Estimates for ideal, clean interfaces

## cubic UO3(100) on rhombohedral KErS2(10-14)
ML-r2SCAN+rVV10 results
work of separation W_sep: 0.72 J/m²

## R-3m Bi2Te2S(0001) on P63/m Si3N4(10-10)
ML-r2SCAN+rVV10 results
work of separation W_sep: 0.66 J/m²

## cubic SrMg(110) on orthorhombic Fe3Al2Si4(010)
ML-r2SCAN+rVV10 results
work of separation W_sep: 2.2 J/m²

## cubic TlBr(110) on cubic Y2Ti2O7(110)
ML-r2SCAN+rVV10 results
work of separation W_sep: 0.45 J/m²

## orthorhombic Ba3GeO(010) on cubic BaO(100)
ML-r2SCAN+rVV10 results
work of separation W_sep: 0.68 J/m²

## Cmcm TiSi2(010) on Pnnm Pd2B(010)
ML-r2SCAN+rVV10 results
work of separation W_sep: 2.84 J/m²

## orthorhombic Bi2TeO6(010) on cubic MgIn2S4(100)
ML-r2SCAN+rVV10 results
work of separation W_sep: 1.17 J/m²

## monoclinic ZrTe3(001) on trigonal GeO2(10-10)
ML-r2SCAN+rVV10 results
remark: this method failed a lab check: work of separation
work of separation W_sep: 0.53 J/m²

## P63/mmc Pr(0001) on P63/mmc K3P(10-10)
ML-r2SCAN+rVV10 results
remark: this method failed a lab check: work of separation
work of separation W_sep: 0.57 J/m²

## monoclinic MoO2(010) on monoclinic Ag2SiS3(001)
ML-r2SCAN+rVV10 results
remark: this method failed a lab check: work of separation
work of separation W_sep: 0.42 J/m²

## hexagonal MoSe2(0001) on tetragonal Cu2HgGeS4(001)
ML-r2SCAN+rVV10 results
work of separation W_sep: 0.35 J/m²

## cubic TiTc(110) on orthorhombic Te2SO7(010)
ML-r2SCAN+rVV10 results
remark: this method failed a lab check: work of separation
work of separation W_sep: 0.84 J/m²

## W(110) (Im-3m) on orthorhombic HfTe5(010)
ML-r2SCAN+rVV10 results
work of separation W_sep: 1.56 J/m²

## hexagonal TaSi2(10-10) on tetragonal Gd2BiO2(001)
ML-r2SCAN+rVV10 results
work of separation W_sep: 2.9 J/m²

## tetragonal Mo5Si3(110) on orthorhombic Co2Si(001)
ML-r2SCAN+rVV10 results
work of separation W_sep: 4.4 J/m²

## rhombohedral Bi(0001) on cubic Co2MnGa(110)
ML-r2SCAN+rVV10 results
work of separation W_sep: 1.24 J/m²

## hexagonal WN(10-10) on tetragonal VNi3(001)
ML-r2SCAN+rVV10 results
work of separation W_sep: 3.26 J/m²

## Fd-3m ZnAl2O4(111) on P63/mmc MoS2(0001)
ML-r2SCAN+rVV10 results
work of separation W_sep: 1 J/m²

## cubic MgCu2(111) on tetragonal Ba2ZrO4(001)
ML-r2SCAN+rVV10 results
remark: this method failed a lab check: work of separation
work of separation W_sep: 1.43 J/m²

## hexagonal NdGa2(0001) on tetragonal TaO2(110)
ML-r2SCAN+rVV10 results
work of separation W_sep: 2.54 J/m²

## monoclinic Nb2Se(100) on trigonal PbSb2O6(11-20)
ML-r2SCAN+rVV10 results
remark: this method failed a lab check: work of separation
work of separation W_sep: 2.26 J/m²

## tetragonal MnO2(100) on cubic CsF(110)
ML-r2SCAN+rVV10 results
work of separation W_sep: 0.77 J/m²

## cubic InTe(110) on cubic ThSe(100)
ML-r2SCAN+rVV10 results
work of separation W_sep: 1.16 J/m²

## tetragonal Nb4N5(100) on rhombohedral TlBiTe2(01-12)
ML-r2SCAN+rVV10 results
remark: this method failed a lab check: work of separation
work of separation W_sep: 0.97 J/m²

## I4/mcm Fe2B(211) on I4/mcm Ta2B(211)
ML-r2SCAN+rVV10 results
work of separation W_sep: 4.89 J/m²

## hexagonal NdGa2(10-12) on cubic MgAg(110)
ML-r2SCAN+rVV10 results
work of separation W_sep: 1.73 J/m²

## Cmcm HfGe2(010) on P6322 BaAl2O4(0001)
ML-r2SCAN+rVV10 results
remark: this method failed a lab check: work of separation
work of separation W_sep: 1.53 J/m²

## rhombohedral BaGeF6(10-10) on cubic K2SnCl6(100)
ML-r2SCAN+rVV10 results
work of separation W_sep: 0.47 J/m²

## F-43m ScAuSn(110) on P63/mmc LiO(10-12)
ML-r2SCAN+rVV10 results
work of separation W_sep: 4.03 J/m²

## hexagonal TaGe2(0001) on cubic Ni3Si(100)
ML-r2SCAN+rVV10 results
work of separation W_sep: 4.62 J/m²

## cubic ScS(100) on TiSi2(021) (Cmcm)
ML-r2SCAN+rVV10 results
work of separation W_sep: 1.42 J/m²

## hexagonal Ti3Se4(10-10) on tetragonal CrO2(110)
ML-r2SCAN+rVV10 results
work of separation W_sep: 2.35 J/m²